Estimates for ideal, clean interfaces

| compound | functional | remark | work of separation [J/m²] |
|---|---|---|---|
| Pbcn V2C(010) on R-3m PtCoO2(0001) | ML-predicted r²SCAN+rVV10 | - | 6.34 |
| CuAl2(211) [I4/mcm]/MgB2(10-11) [P6/mmm] interface | ML-predicted r²SCAN+rVV10 | - | 2.28 |
| Zr5Te4(100) [I4/m]/MgAg(100) [Pm-3m] interface | ML-predicted r²SCAN+rVV10 | - | 0.92 |
| Im-3m Ta(110) on P3221 SiO2(01-11) | ML-predicted r²SCAN+rVV10 | this method failed a lab check: work of separation | 2.69 |
| FeNi3(100) [Pm-3m]/MgMoO4(110) [C2/m] interface | ML-predicted r²SCAN+rVV10 | this method failed a lab check: work of separation | 1.08 |
| I-43d Sc4C3(100) on Fm-3m NaI(100) | ML-predicted r²SCAN+rVV10 | - | 0.6 |
| CuInS2(101) [I-42d]/KCuO2(110) [Cmcm] interface | ML-predicted r²SCAN+rVV10 | - | 0.69 |
| Rh(001) on Bi2O3(010) | ML-predicted r²SCAN+rVV10 | this method failed a lab check: a work of adhesion's change between two substrates | 1.24 |
| Im-3m Na(100) on I4/mmm K2HgO2(001) | ML-predicted r²SCAN+rVV10 | this method failed a lab check: work of separation | 0.44 |
| Fm-3m Rh2P(110) on Pnma PtSi(100) | ML-predicted r²SCAN+rVV10 | - | 2.84 |
| K2SO4(100) [Pnma]/Ba3MgNb2O9(0001) [P-3m1] interface | ML-predicted r²SCAN+rVV10 | - | 1.04 |
| YIr2(100) [Fd-3m]/CaSnO3(100) [Pnma] interface | ML-predicted r²SCAN+rVV10 | this method failed a lab check: work of separation | 2.34 |
| LiPb(01-12) [R-3m]/PtGe2(010) [Pnnm] interface | ML-predicted r²SCAN+rVV10 | - | 1.34 |
| WN(0001) [P-6m2]/Ca2Ta2O7(110) [Fd-3m] interface | ML-predicted r²SCAN+rVV10 | this method failed a lab check: work of separation | 1.33 |
| Al(001) on Si-terminated CoSi(111) | ML-predicted r²SCAN+rVV10 | this method has passed no lab check, and failed one on pairs that react | 3.08 |
| NbIr(110) [P4/mmm]/SrS2(001) [I4/mcm] interface | ML-predicted r²SCAN+rVV10 | this method failed a lab check: work of separation | 3.02 |
| BaNbO3(100) [Pm-3m]/Ba2ZrO4(001) [I4/mmm] interface | ML-predicted r²SCAN+rVV10 | this method failed a lab check: work of separation | 2.99 |
| LaSe(100) [Fm-3m]/MgAu(100) [Pm-3m] interface | ML-predicted r²SCAN+rVV10 | - | 1.54 |
| LiPb(11-20) [R-3m]/TiAl3(101) [I4/mmm] interface | ML-predicted r²SCAN+rVV10 | - | 1.68 |
| AuZn(100) [Pm-3m]/MgPd(111) [Pm-3m] interface | ML-predicted r²SCAN+rVV10 | - | 2.96 |
| BeS(111)B [F-43m]/CaZn2As2(0001) [P-3m1] interface | ML-predicted r²SCAN+rVV10 | - | 1.04 |
| TaSi2(10-10) [P6422]/PdSb2(110) [Pa-3] interface | ML-predicted r²SCAN+rVV10 | - | 2.59 |
| Fm-3m Ag(110) on Fd-3m MgAl2O4(100) | ML-predicted r²SCAN+rVV10 | this method failed a lab check: work of separation | 1.13 |
| Ba2NF(01-12) [R-3m]/CaSO4(100) [Cmcm] interface | ML-predicted r²SCAN+rVV10 | - | 0.44 |